Neural-network predictions (not simulated directly):

Calculations on cubic BaO(100) deposited on cubic Rb<sub>3</sub>AuO(110), coincidence cell 2 with ML-r²SCAN+rVV10 with HSE06 band edges yield a conduction offset (film less substrate) of 1.20 eV.
With ML-r2SCAN, we obtain for SrZn<sub>3</sub>(CO<sub>3</sub>)<sub>4</sub> (#155) a vibrational free energy (1000 K) of -155 meV/atom.
With ML-r2SCAN, we obtain for TbIr₂Pd₂Pt₂₈ (R-3m) a cohesive energy with spin-orbit coupling of 5.27 eV/atom.
With ML-r²SCAN+rVV10 and r²SCAN, we obtain for Ag<sub>2</sub>GaAlSe<sub>4</sub> (#82) a mean longitudinal polar phonon of 29.4 meV.
With ML-r2SCAN, we obtain for Na<sub>2</sub>SnSe<sub>3</sub> (#14) a total infrared intensity of 987 km/mol.
Calculations on PdRuBrF5 (P2221) with ML-r2SCAN yield a mean field temperature of 151 K.
Calculations on Ti<sub>5</sub>Nb<sub>3</sub> (#10) with ML-r2SCAN yield a transverse sound speed of 2.29 km/s.
Calculations on NpOI (R-3m) with ML-r²SCAN+rVV10 shifted to the HSE06 gap yield a refractive index at 589 nm of 2.50.